Surrogate-model predictions

We ran surrogate r2SCAN+rVV10 on the cubic BaNbO3 (100)/cubic ruthenium aluminide (110) interface and found that its W_sep is 2.42 J m-2. When the 1T'-MoTe2 (001)/monoclinic lanthanum vanadate (010) interface is calculated with surrogate r2SCAN+rVV10 (remark: this method failed a lab check: work of separation), the W_sep is 0.27 J m-2. When P6/mmm ThIr5(10-10) on Pm-3m NbRh3(100) is calculated with surrogate r2SCAN+rVV10, the W_sep is 5.11 J m-2. When the β′-TaRu (111)/α-BaCu2S2 (100) interface is calculated with surrogate r2SCAN+rVV10 (remark: this method failed a lab check: work of separation), the W_sep is 3.39 J m-2.